Rough figures, taken from calculations and perturbed at random

{"compound": "4H-SiC", "space_group": "P63mc", "system": "antisite carbon on the silicon sublattice adjacent to boron substituting for silicon", "method": "approximate HSE06", "(0/+1) level's depth below the conduction band minimum [eV]": 2.62}
{"compound": "HfZrO4", "space_group": "Pc", "system": "W on Hf's site next to a vacancy of Zr, an ordered alloy", "method": "approximate HSE06", "remark": "a level of W_Hf–v_Zr may be missing", "(−3/−2) level's depth below the conduction band minimum [eV]": 2.34}
{"compound": "BN", "space_group": "F-43m", "system": "Be on B's site next to a vacancy of N", "method": "approximate HSE06", "(−1/0) level's depth below the conduction band minimum [eV]": 0.69}
{"compound": "diamond-cubic Ge", "space_group": "Fd-3m", "system": "hydrogen at an interstitial site adjacent to carbon at a substitutional site", "method": "approximate HSE06", "remark": "at or just beyond a band edge in HSE06", "(0/+1) level's depth below the conduction band minimum [eV]": 0.3}